Estimates, from a fitted model

ML-estimated fundamental gap [eV]
V6Ba3N8O6 = 1.3
RbAuCl3 [I4/mmm] = 1.7
Ce3Zr3N7 = 1.7
EuCrCuS3 = 1.3
Pb0.05Cu0.95Re2O8 = 2.4
Al0.3In2.7GaSb4 = 0.41
Cu3NbS3.72Se0.28 = 2.5
As2FeS4 = 1.2